Please note that all values here are machine-learned estimates of the indicated method's results, not actual calculations or measurements. Some random noise has been added.

Going by ML-estimated HSE06, the pair dissociation energy (energy needed to split the neutral pair into isolated neutral defects) for the first-neighbour pair formed by the As-on-Se substitution and a single Al atom replacing Zn in zinc-blende ZnSe should be 3.02 eV.
This section concerns Mn at an interstitial site at the Si(110) face beneath a layer of CaSi (remark: an idealized interface), whose segregation energy (energy change on moving the dopant from inside the semiconductor to its most stable interface site) in ML-estimated r2SCAN is about -1.6 eV.
The ML-estimated HSE06 value of the neutral-state binding energy for the nearest-neighbour pair of one Ru atom in an interstitial position and a single Pd interstitial in zinc-blende GaP is about 0.6 eV.
We report the ML-estimated HSE06 trapping energy (energy released when the neutral cluster binds one more neutral interstitial) for one Zr atom in an interstitial position trapped by a vacancy decorated with one Ga on adjacent substitutional sites in Si (Fd-3m) as 3.2 eV.
What does ML-estimated r2SCAN give for the relaxed separation work (lower of the values for leaving the impurity on the film or on the substrate) of the CuPd(110)/WO2(100) (tugarinovite structure) junction incorporating 4.5e14 atoms/cm² of H (remark: not checked against measurements)? about 1.1 J/m2.
For Ga occupying one Ge site at the buried interface of Na (bcc)-covered Ge(111) (remark: an idealized interface), the interface segregation energy (referenced to the dopant inside the semiconductor, negative if the best interface site attracts it) expected from ML-estimated r2SCAN is -0.14 eV.
Modelling the Li(110)/Nb-ended NbB2(0001) (aluminium diboride structure) stack with an amount of B equivalent to 1 ML between the layers (remark: this method has passed no lab check, and failed one on pairs that react) with ML-estimated r2SCAN+rVV10, one finds that the relaxed separation work is about 2.92 J/m2.
ML-estimated HSE06 binding energy (drop in energy from two distant neutral defects to one neutral pair) for hafnon, HfSiO4 containing a single F atom replacing O and a single S interstitial as nearest neighbours: 3.88 eV.
ML-estimated HSE06 | Re substituting for Si paired with the Mg_Si substitutional defect at nearest-neighbour distance in orthorhombic Si2N2O | binding energy (energy released when two neutral defects form a neutral pair) | 2.30 eV
The ML-estimated HSE06 trap binding energy (last interstitial only, all species neutral, positive if trapped) for the defect in germanium made by adding a single C interstitial to a complex of one vacancy and one Te on adjoining lattice sites is 3.49 eV.
Property: segregation energy (negative when the best interface site is more stable than a site inside the semiconductor); system: the Mn_i defect at the interface between Os and Si(110) (remark: an idealized interface); ML-estimated r2SCAN value: -2.21 eV.
Method: ML-estimated HSE06; property: pair binding energy (neutral charge states, negative if unbound); structure: the 1NN complex of one Cr atom in place of a host Si atom with the Fe interstitial in SiGe; value: 2.4 eV.
For a system consisting of one Be atom in place of a host Si atom immediately neighbouring Li substituting for Si in SiGe, ordered as zinc blende (the real alloy is random), the ML-estimated HSE06 neutral binding energy (referenced to the two isolated neutral defects, positive if pairing is favoured) is about 1.0 eV.
Estimated binding energy (energy released when two neutral defects form a neutral pair) for a single Co atom replacing Si and a vacant lattice site in adjacent positions in the silicon lattice (ML-estimated HSE06): 2.4 eV.
In ML-estimated HSE06, the complex binding energy (sum of the two neutral formation energies minus that of the neutral pair) associated with a defect pair in Si (Fd-3m) with the Mo_i defect next to interstitial Cu is about 0.7 eV.
